{"compound": "La8ZnCd4Ge4Te15", "space_group": "No. 18", "system": "neutral Cd-site vacancy, Cd-rich regime", "method": "ML-r²SCAN+rVV10", "unrelaxed formation energy [eV]": 1.07}
{"compound": "Nb2(PO4)3", "space_group": "No. 15", "system": "neutral P-site vacancy, P-rich regime", "method": "ML-r²SCAN", "unrelaxed formation energy [eV]": 12.1}
{"compound": "PtGe2O6", "space_group": "No. 14", "system": "neutral O-site vacancy, O-rich regime", "method": "ML-r²SCAN", "unrelaxed formation energy [eV]": 3.98}
{"compound": "CrSiTe3", "space_group": "R-3", "system": "neutral Si vacancy, Si-rich", "method": "ML-r²SCAN+rVV10", "unrelaxed formation energy [eV]": 2.73}
{"compound": "Zn2BiTaO6", "space_group": "No. 225", "system": "neutral Ta-site vacancy, Ta-rich regime", "method": "ML-r²SCAN", "unrelaxed formation energy [eV]": 19.2}
{"compound": "La3NiSi3", "space_group": "No. 12", "system": "neutral Si-site vacancy, Si-rich regime", "method": "ML-r²SCAN", "unrelaxed formation energy [eV]": 2.31}
{"compound": "BaMo6Te8", "space_group": "No. 148", "system": "neutral Te-site vacancy, Te-rich regime", "method": "ML-r²SCAN+rVV10", "unrelaxed formation energy [eV]": 2.70}
{"compound": "Na2BeGeAs2", "space_group": "P3m1", "system": "neutral As vacancy, As-rich", "method": "ML-r²SCAN", "unrelaxed formation energy [eV]": 3.47}